CsScSnBr6 [P312] by ML-DFT-HSE06 => predicted least direct gap with spin-orbit coupling 3.52 eV
MnZnRbCl5 [C2/c, No. 15] by ML-r2SCAN+rVV10 => predicted least direct gap with spin-orbit coupling 4.10 eV